Surrogate-model predictions

Fm-3m KF(100)/Fd-3m CoAl2O4(100) interface by estimated r2SCAN+rVV10 → ideal work of separation (W_sep) 0.83 J m-2
Pm-3m TiTc(100)/Fm-3m Co2MnGe(100) interface by estimated r2SCAN+rVV10 → ideal work of separation (W_sep) 5.58 J m-2
Pm-3n Mo3Ge(100)/Pm-3m Ni3Si(100) interface by estimated r2SCAN+rVV10 → ideal work of separation (W_sep) 5.02 J m-2
Fm-3m Pt(111)/Cmcm CrB(010) interface by estimated r2SCAN+rVV10 → ideal work of separation (W_sep) 4.92 J m-2
P63mc CdSe(10-10)/P4/nmm BaHBr(001) interface by estimated r2SCAN+rVV10 → ideal work of separation (W_sep) 0.35 J m-2
I41md NbAs(101) on C2/m CuAl(11-2) by estimated r2SCAN+rVV10 → ideal work of separation (W_sep) 2.65 J m-2
Pnma TiSi(110)/P63/mmc Lu(0001) interface by estimated r2SCAN+rVV10 → ideal work of separation (W_sep) 2.96 J m-2
Pm-3m VTc(100)/Fddd TiGe2(111) interface by estimated r2SCAN+rVV10 → ideal work of separation (W_sep) 4.39 J m-2
P4/mbm V3B2(100)/R-3m RbNdSe2(10-14) interface by estimated r2SCAN+rVV10 (remark: this method failed a lab check: work of separation) → ideal work of separation (W_sep) 1.64 J m-2
Cmce Ga(100)/P63mc CdS(11-20) interface by estimated r2SCAN+rVV10 (remark: this method failed a lab check: work of separation) → ideal work of separation (W_sep) 0.7 J m-2
C2 Ni5Ge3(110)/Pnma NiGe(101) interface by estimated r2SCAN+rVV10 → ideal work of separation (W_sep) 2.81 J m-2
P63/mmc Os(0001)/P-3m1 TiTe2(0001) interface by estimated r2SCAN+rVV10 → ideal work of separation (W_sep) 1.7 J m-2
Pm-3m ScF3(100) on Pm-3m Rb3AuO(100) by estimated r2SCAN+rVV10 → ideal work of separation (W_sep) 0.81 J m-2
Pm-3m YZn(110)/Cmc21 Zn2PN3(100) interface by estimated r2SCAN+rVV10 (remark: this method failed a lab check: work of separation) → ideal work of separation (W_sep) 1.86 J m-2
I4/mcm Fe2B(001) on Cmmm Nb5B6(010) by estimated r2SCAN+rVV10 → ideal work of separation (W_sep) 4.57 J m-2
P42/mnm TaO2(100)/P3121 AlPO4(10-10) interface by estimated r2SCAN+rVV10 (remark: this method failed a lab check: work of separation) → ideal work of separation (W_sep) 1.39 J m-2
Pm-3m HoRh(110) on Fm-3m PmPo(100) by estimated r2SCAN+rVV10 → ideal work of separation (W_sep) 1.79 J m-2
Cmcm TiSi2(010) on Im-3m Na(100) by estimated r2SCAN+rVV10 → ideal work of separation (W_sep) 1.26 J m-2
I4/mmm ZrH2(101)/P-421m BaTe3(100) interface by estimated r2SCAN+rVV10 (remark: this method failed a lab check: work of separation) → ideal work of separation (W_sep) 1.6 J m-2
I41/amd Sn(100)/Pnma Co2Si(101) interface by estimated r2SCAN+rVV10 → ideal work of separation (W_sep) 2.86 J m-2
Fm-3m Pd(111) on Fm-3m Al(100) by estimated r2SCAN+rVV10 → ideal work of separation (W_sep) 4.72 J m-2
Pbcn Mo2C(010)/C2/c LiTa3O8(010) interface by estimated r2SCAN+rVV10 (remark: this method failed a lab check: work of separation) → ideal work of separation (W_sep) 2.93 J m-2
Fm-3m ScSb(100)/F-43m ScPtSb(100) interface by estimated r2SCAN+rVV10 (remark: this method failed a lab check: work of separation) → ideal work of separation (W_sep) 1.39 J m-2
P-3m1 ThCu2P2(0001)/R-3m KDyS2(0001) interface by estimated r2SCAN+rVV10 → ideal work of separation (W_sep) 0.38 J m-2